| compound | space group | theory | cohesive energy [eV/atom] |
|---|---|---|---|
| CuNiCoGe2 | P3m1, no. 156 | ML-r2SCAN | 4.3 |
| Si7H8O | P21, no. 4 | ML-r²SCAN+rVV10 | 3.7 |
| Sr9Y3Mg2Mn4 | Immm | ML-r2SCAN | 2.5 |
| RuHoSi2 | P21/m, no. 11 | ML-r2SCAN | 5.9 |
| VMo2O7 | Pnma | ML-r²SCAN+rVV10 | 6.0 |
| ScLiRb2F6 | Fm-3m, no. 225 | ML-r2SCAN | 4.8 |
| In2Co2La7 | Cmmm, no. 65 | ML-r2SCAN | 4.0 |
| Nb12RuBi3O36 | P1, no. 1 | ML-r2SCAN | 6.3 |
| Sr8Y12Zr5C25 | Amm2 | ML-r2SCAN | 6.1 |
| Ga2GeN2 | P63/mmc, no. 194 | ML-r2SCAN | 3.9 |
| PuCe2SeN2O | P4/mmm, no. 123 | ML-r2SCAN | 6.1 |
| Ta3BaO6 | P-62m, no. 189 | ML-r2SCAN | 7.2 |